formula & space group & method & electron Fröhlich coupling constant \\
\hline
V3N5 & Cmcm & ML-r2SCAN meta-GGA & 0.50 \\
Sr2SiS4 & Pnma & ML-r2SCAN meta-GGA & 2.56 \\
CsLiSO4 & P31c & ML-r2SCAN meta-GGA & 3.9 \\
TiTa2O7 & Pnna & ML-r2SCAN meta-GGA & 2.57 \\
K2HfS3 & C2/c & ML-r2SCAN+rVV10 and r2SCAN & 3.14 \\
Sc(HCO2)3 & R3m & ML-r2SCAN meta-GGA & 4.7 \\
B9C2N9 & Pm & ML-r2SCAN meta-GGA & 0.364 \\
SbO(PO4) & P4/n & ML-r2SCAN meta-GGA & 1.92 \\
Sc2HgS5 & Pnma & ML-r2SCAN+rVV10 and r2SCAN & 1.36 \\
CsZnAlF6 & P-31c & ML-r2SCAN meta-GGA & 5.3 \\
double perovskite Ca2ScTaO6 & - & ML-r2SCAN meta-GGA & 2.54 \\
SrCaMgAsP & Cmc21 & ML-r2SCAN meta-GGA & 0.98 \\